Machine-learning estimates, not calculations

Crystal	Symmetry	Case	Method	Remark	Result
SiC	P63mc, hexagonal	vacancy-assisted diffusion of substitutional O on Si sites, 4H, q = -2	ML-predicted DFT-HSE06	-	migration barrier 6.28 eV
alpha-Al2O3	-	Sb_Al-Sn_Al complex	estimated DFT-HSE06	-	complex binding energy (positive if bound) for neutral defects 0.48 eV
InP	-	B_In-S_P complex	surrogate DFT-HSE06	-	complex binding energy (positive if bound) for (B_In–S_P)^+1 formed from B_In^0 + S_P^+1 -0.06 eV
In2O3	Ia-3, cubic	Pd hopping between interstitial positions, bixbyite, q = +4	ML-predicted DFT-HSE06	-	migration barrier 1.8 eV
rutile TiO2	P42/mnm, tetragonal	Sc_Ti-Ti_i complex	surrogate DFT-HSE06	shallow levels aren't counted	(+2/+3) triple donor level above the valence band 2.73 eV
ceria (CeO2)	Fm-3m	Al on Ce's site next to F on O's site	ML-predicted DFT-HSE06	-	complex binding energy (positive if bound) for (Al_Ce–F_O)^+2 formed from Al_Ce^+1 + F_O^+1 0.32 eV
Si	-	As_Si-Li_i complex	ML-DFT-HSE06	shallow levels aren't counted	(0/+2) transition level above the valence band 0.89 eV
2H-WS2	-	C_S-K_i complex	estimated DFT-HSE06	-	complex binding energy (positive if bound) for neutral defects 1.74 eV
TiN	-	vacancy-assisted diffusion of substitutional Zr on N sites	ML-DFT-r2SCAN	-	migration barrier 3.7 eV
InGaZnO4	P2/m, monoclinic	Ca_Zn-Sn_Ga complex, ordered alloy structure	surrogate DFT-HSE06	-	complex binding energy (positive if bound) for (Ca_Zn–Sn_Ga)^+1 formed from Ca_Zn^0 + Sn_Ga^+1 0.02 eV
HfZrO4	Pc, monoclinic	N hopping between interstitial positions, ordered ferroelectric, q = +5	estimated DFT-r2SCAN	-	migration barrier 1.09 eV
GaAs	-	Al_Ga-Cu_Ga complex	ML-DFT-HSE06	-	complex binding energy (positive if bound) for (Al_Ga–Cu_Ga)^-1 formed from Al_Ga^0 + Cu_Ga^-1 0.02 eV
Ir	-	vacancy-assisted diffusion of substitutional As on Ir sites	estimated DFT-r2SCAN	-	migration barrier 1.95 eV
ZnO	-	Nb_Zn-Li_i complex	ML-DFT-HSE06	-	complex binding energy (positive if bound) for neutral defects -0.44 eV
rutile SnO2	P42/mnm, tetragonal	Ni_Sn-Zn_Sn complex	ML-estimated DFT-HSE06	shallow levels aren't counted	(-1/0) acceptor level above the valence band 1.07 eV
Cu2O	Pn-3m, cubic	Ge hopping between interstitial positions, cuprite, q = +4	ML-predicted DFT-r2SCAN	-	migration barrier 0.88 eV
wurtzite BeO	-	Li_Be-N_O complex	ML-estimated DFT-HSE06	-	complex binding energy (positive if bound) for neutral defects 1.74 eV
β-Ga2O3	-	Fe_Ga-Ni_i complex	ML-estimated DFT-HSE06	-	complex binding energy (positive if bound) for Fermi energy at the conduction band edge 0.46 eV
Si2N2O	Cmc21, orthorhombic	Mo hopping between interstitial positions, orthorhombic, q = +1	ML-estimated DFT-r2SCAN	-	migration barrier 0.49 eV
wurtzite GaN	P63mc	In on Ga's site next to a vacancy of N	ML-DFT-HSE06	shallow levels aren't counted	(+1/+2) double donor level above the valence band 0.21 eV
Ge	-	Co_i-Na_i complex	ML-predicted DFT-HSE06	-	complex binding energy (positive if bound) for (Co_i–Na_i)^+2 formed from Co_i^+1 + Na_i^+1 -0.17 eV
monoclinic HfO2	P21/c, monoclinic	O vacancy next to the vanadium interstitial	estimated DFT-HSE06	shallow levels aren't counted	(+4/+5) transition level above the valence band 1.99 eV
TaC	Fm-3m, cubic	vacancy-assisted diffusion of substitutional Ge on Ta sites, rock-salt	surrogate DFT-r2SCAN	-	migration barrier 4.36 eV
Ni	-	vacancy-assisted diffusion of substitutional Br on Ni sites	surrogate DFT-r2SCAN	-	migration barrier 1.24 eV
zircon (ZrSiO4)	-	Sn_Zr-V_Si complex	estimated DFT-HSE06	-	complex binding energy (positive if bound) for (Sn_Zr–V_Si)^-4 formed from Sn_Zr^0 + V_Si^-4 0.31 eV
zinc blende SiGe	-	S_Ge-Cr_i complex, ordered alloy structure	ML-predicted DFT-HSE06	shallow levels aren't counted	(+1/+2) double donor level above the valence band 0.3 eV
cubic Y2O3	-	Cu_Y-V_O complex	ML-predicted DFT-HSE06	shallow levels aren't counted	(0/+1) donor level above the valence band 1.96 eV
baddeleyite (ZrO2)	-	Hf_Zr-S_O complex	ML-predicted DFT-HSE06	shallow levels aren't counted	(0/+2) transition level above the valence band 1.95 eV
wurtzite AlN	P63mc	Li on Al's site next to Sn on Al's site	ML-DFT-HSE06	shallow levels aren't counted	(-1/0) acceptor level above the valence band 1.34 eV
2H-MoS2	-	C_S-La_Mo complex	ML-DFT-HSE06	-	complex binding energy (positive if bound) for (C_S–La_Mo)^-2 formed from C_S^-1 + La_Mo^-1 0.01 eV
MgO	-	Re hopping between interstitial positions, q = +1	ML-estimated DFT-r2SCAN	-	migration barrier 1.33 eV
cubic BAs	-	S_As-H_i complex	ML-DFT-HSE06	-	complex binding energy (positive if bound) for (S_As–H_i)^+1 formed from S_As^+1 + H_i^0 0.58 eV